TeO2–TiO2–B2O3 glass (86.5 mol% TeO2, 9.4 mol% TiO2, 4.2 mol% B2O3); ML-r2SCAN+rVV10 (remark: a learned potential made the glass); modulus of elasticity 48 GPa
Ti0.66Ta0.34O1.74N0.28 glass; ML-HSE (remark: a learned potential made the glass); estimated energy gap including band tails 3.3 eV
orthorhombic CaAg (001)/rhombohedral KNdS2 (10-14) stack; ML-r2SCAN+rVV10 (remark: this method failed a lab check); work of interfacial separation 0.7 J m-2
Ge42As29Te18Se11 glass (at.%); ML-r2SCAN+D3 (remark: a learned potential made the glass); E_form 0.0 eV/atom
cubic ZnS (100)/rock-salt KI (110) heterostructure; ML-r2SCAN+rVV10 with HSE06 band edges; valence band discontinuity ΔEv (positive if higher in ZnS) 0.6 eV
C54Si46 glass (mass density 2.555 g cm⁻³); ML-r²SCAN (remark: a learned potential made the glass); εs 12
VZr4N3 in P6_3/mmc, (10-10) face; ML-r²SCAN; fluorine adsorption energy calculated with the r²SCAN functional -3.0 eV
Si in Cmcm, Al_Si center; ML-r2SCAN with HSE06 band edges (remark: further charges may be stable); charge-state transition level (−/0) referenced to the VBM 0.0 eV
Ag9Ga2Al in P4/mmm; ML-r²SCAN; formation energy from the elements 0.0 eV/atom
grossite CaAl4O7 (100)/cubic CaO (100) heterostructure; ML-r2SCAN+rVV10 with HSE06 band edges; valence band discontinuity ΔEv (positive if higher in CaAl4O7) -1.2 eV
Bi2O3–La2O3–ZrO2 glass (51.4 mol% Bi2O3, 32.1 mol% La2O3, 16.5 mol% ZrO2); ML-r2SCAN with HSE06's shift (remark: a learned potential made the glass; this method failed a lab check); estimated optical band gap Eg from the Tauc plot 3.3 eV
As28Se72 glass (at.%); an ML model of a learned potential; density ρ 4.2 g/cc
SnO2-In2O3-Ga2O3 glass (molar ratio 77.3:19.6:3.1); ML-r²SCAN (remark: a learned potential made the glass); εs 15
SiO2–CaO glass (65 mol% SiO2, 35 mol% CaO); ML-r2SCAN+rVV10 (remark: a learned potential made the glass); modulus of elasticity 68 GPa
Er2Ti2O7 in Fd-3m; ML-r²SCAN (remark: 4f levels left out); estimated E_gap 3.3 eV
Ti5C2 in C2/c, (100) surface; an ML model of the study of adsorption in HSE06+D4 (starting from r2SCAN's structures); hydrogen adsorption energy E_ads at the HSE06-D4 level -1.4 eV
AlAsSb (Sb content 31.25%)/ZnCdTe (Zn content 93.75%) heterojunction on GaAs(110); ML-HSE06 + spin-orbit coupling (remark: this method failed a lab check); conduction band discontinuity ΔEc (positive if higher in Zn0.9375Cd0.0625Te) 0.4 eV
Hf3O3As2 in Cmcm, (011) face, from the bulk band edges; ML-HSE; E_vac − E_VBM 4.9 eV
CdSi7O16 in Cmmm; ML-HSE; estimated E_gap 4.0 eV
Zn4MnNb3N8 in R-3m; ML-r²SCAN; formation energy from the elements -0.6 eV/atom
AlGeTe in P-3m1, N on Te's site, in the growth that favours it most; ML-r2SCAN with HSE06 band edges (remark: further charges may be stable); ΔHf (EF = E_VBM + Eg/2) 2.3 eV
film of tetragonal Nb5Ge3 (110) on cubic BAs (110); ML-r2SCAN+rVV10 with HSE06 band edges (remark: this method failed a lab check); φBn 1.3 eV
hexagonal In2Se3 (10-10)/ferroelectric orthorhombic ZrO2 (110) heterostructure; ML-r2SCAN+rVV10 with HSE06 band edges; valence band discontinuity ΔEv (positive if higher in In2Se3) 2.0 eV
V3Pd on Si(001), with segregated La; ML-r2SCAN with HSE06 band edges (remark: this method failed a lab check); φBn 0.3 eV
P63/mmc RhTe(10-10) on P3121 BaZnO2(10-12), fit 2; ML-r2SCAN+rVV10 (remark: this method failed a lab check); work of interfacial separation 0.9 J m-2
orthorhombic SrCaSn (101)/tetragonal PtSe2 (100) stack, fit 2; ML-r2SCAN+rVV10 (remark: this method failed a lab check); work of interfacial separation 1.8 J m-2
olivine-type Ca2GeO4 (101)/SiO2 (001) [P4_12_12] heterostructure; ML-r2SCAN+rVV10 with HSE06 band edges; valence band discontinuity ΔEv (positive if higher in Ca2GeO4) 1.4 eV
Ca2Ir2Ga in C2/c, neutral Ca vacancy, Ca-rich; ML-r²SCAN; energy of formation 2.9 eV
LaYIn5Ni9 in Cmmm; ML-r²SCAN; incompressibility 117 GPa
β-Ga2O3/β-Al0.5In0.5GaO3 heterojunction on β-In0.25Ga1.75O3(010); an ML model of a dielectric-dependent hybrid + spin-orbit coupling (remark: this method failed a lab check); conduction band discontinuity ΔEc (positive if higher in β-Al0.5In0.5GaO3) 0.0 eV
amorphous Al83P10B7 oxide; ML-r2SCAN with HSE06's shift (remark: a learned potential made the glass; this method failed a lab check); estimated optical band gap Eg from the Tauc plot 6.0 eV
double-layer YMnBr; ML-r2SCAN+rVV10 (remark: this method failed a lab check); interlayer separation energy 0.27 J m-2